Machine-learning estimates, not calculations

rutile GeO2, diffusion of interstitial Bi, q = +3; surrogate DFT (r2SCAN); migration barrier: 2.05 eV
θ-Al2O3, diffusion of interstitial Ag, q = +2; ML-estimated DFT (r2SCAN); migration barrier: 0.44 eV